Estimated by a model fitted to DFT

crystal, symmetry, system, method, remark, result
quartz (silica), P3_221, Al–vacancy complex (Al_Si–V_Si), surrogate HSE06, shallow levels aren't counted, charge-state transition level (-/0) referenced to the VBM 2.16 eV
rutile TiO2, P42/mnm, As on O's site next to interstitial Li, ML-predicted HSE06, shallow levels aren't counted, charge-state transition level (0/2+) referenced to the VBM 1.93 eV